# Surrogate-model predictions for real and hypothetical materials (not first-principles results)

ML-r2SCAN+rVV10 run on hexagonal Ru₇B₃(0001)/trigonal BaMg₂P₂(10-11) stack (remark: this method failed a lab check) finished: separation work = 2.4 J m-2
ML-HSE06 + SOC run on GaP₁₋ₓSbₓ (x = 0.625)/Si₁₋ₓSnₓ (x = 0.0625) heterojunction, strained to GaAs (001) (remark: this method failed a lab check) finished: CBO (Si₀.₉₃₇₅Sn₀.₀₆₂₅ relative to GaP₀.₃₇₅Sb₀.₆₂₅) = -0.7 eV